Surrogate-model predictions

estimated DFT-HSE06 run on bixbyite Sc2O3, nearest-neighbor C_i–Cl_O pair finished: binding energy (positive if they attract) (Cl_O(0) + C_i(-2) → Cl_O–C_i(-2)) = 0.79 eV
estimated DFT-HSE06 run on 3C-SiC (space group F-43m), nearest-neighbor H_i–S_C pair finished: binding energy (positive if they attract) (between neutral defects) = 2.41 eV
ML-predicted DFT-HSE06 run on c-In2O3, nearest-neighbor Mn_i–Mg_In pair finished: binding energy (positive if they attract) (between neutral defects) = 2.67 eV
estimated DFT-HSE06 run on diamond (C), nearest-neighbor C_i–Sb_C pair finished: binding energy (positive if they attract) (between neutral defects) = 4.89 eV
ML-estimated DFT-HSE06 run on monoclinic HfO2 (space group P2_1/c), nearest-neighbor Fe_i–Lu_Hf pair finished: binding energy (positive if they attract) (Lu_Hf(-1) + Fe_i(0) → Lu_Hf–Fe_i(-1)) = 0.16 eV
ML-DFT-HSE06 run on ordered Hf0.5Zr0.5O2 (space group Pc), nearest-neighbor Mg_Hf–In_Zr pair, an ordered alloy finished: binding energy (positive if they attract) (Fermi level at the host's own trapped hole's level) = 0.77 eV
ML-estimated DFT-HSE06 run on 2H-MoS2 (space group P6_3/mmc), nearest-neighbor Cu_Mo–Ca_Mo pair finished: binding energy (positive if they attract) (Ca_Mo(-2) + Cu_Mo(-1) → Ca_Mo–Cu_Mo(-3)) = 0.15 eV
ML-DFT-HSE06 run on wurtzite AlN (space group P63mc), As on N's site next to interstitial Be finished: binding energy (positive if they attract) (As_N(+2) + Be_i(+2) → As_N–Be_i(+4)) = -1.25 eV
ML-DFT-HSE06 run on Si-I, nearest-neighbor Cr_i–Te_Si pair finished: binding energy (positive if they attract) (Te_Si(0) + Cr_i(+1) → Te_Si–Cr_i(+1)) = 0.71 eV
ML-DFT-HSE06 run on quartz (SiO2) (space group P3_221), nearest-neighbor O_i–C_O pair finished: binding energy (positive if they attract) (C_O(0) + O_i(-1) → C_O–O_i(-1)) = 3.53 eV
ML-DFT-HSE06 run on 2H-WSe2 (space group P63/mmc), Ca on W's site next to S on Se's site finished: binding energy (positive if they attract) (Ca_W(-1) + S_Se(0) → Ca_W–S_Se(-1)) = 0.44 eV
surrogate DFT-HSE06 run on β-Ga2O3, nearest-neighbor Sn_Ga–Se_O pair finished: binding energy (positive if they attract) (Se_O(+2) + Sn_Ga(+1) → Se_O–Sn_Ga(+3)) = -1.04 eV
ML-estimated DFT-HSE06 run on wurtzite GaN (space group P63mc), Sn on Ga's site next to interstitial Cl finished: binding energy (positive if they attract) (Sn_Ga(+1) + Cl_i(-1) → Sn_Ga–Cl_i(0)) = 0.6 eV
estimated DFT-HSE06 run on rhombohedral perovskite LaAlO3, nearest-neighbor Li_i–C_i pair finished: binding energy (positive if they attract) (C_i(0) + Li_i(+1) → C_i–Li_i(+1)) = 0.4 eV
estimated DFT-HSE06 run on α-Ge, nearest-neighbor Cu_i–C_Ge pair finished: binding energy (positive if they attract) (C_Ge(0) + Cu_i(+1) → C_Ge–Cu_i(+1)) = 0.03 eV
surrogate DFT-HSE06 run on alpha-Al2O3 (space group R-3c), nearest-neighbor Li_Al–I_O pair finished: binding energy (positive if they attract) (between neutral defects) = 8.94 eV